Within ML-r²SCAN+U+rVV10, a (0001) slab of Cu₂CoTi₂Li₄O₁₀ (P3) is found to have an ionization potential (IP) of 5.8 eV.
Within ML-r2SCAN, CuSc₂As (P2₁/m) is found to have a G of 56 GPa.
Within ML-r²SCAN with HSE06 band edges, substitutional Co on the Mg site in TaMgLaSrO₆ (Pc) (remark: further charges may be stable) is found to have a (0/-1) thermodynamic transition level above the valence band edge of 4.7 eV.
Within ML-r2SCAN, Y2Mg3Pd (R-3m) is found to have an estimated band-gap energy of 0.0 eV.
Within ML-r²SCAN+rVV10, amorphous Te66Ir34 oxide (remark: a learned potential made the glass) is found to have an energy of formation ΔE_f of -1.2 eV/atom.
Ba₄SiBi₂TeS₂ (I-42d) was studied in ML-r2SCAN, where its CBM effective mass equals 0.5 m0.
PaAgSiO₅ (C2/c) was studied in ML-r2SCAN, where its optical dielectric constant equals 3.8.
VMn5Co6 (Cmmm) was studied in ML-PBEsol, where its estimated band-gap energy equals 0.0 eV.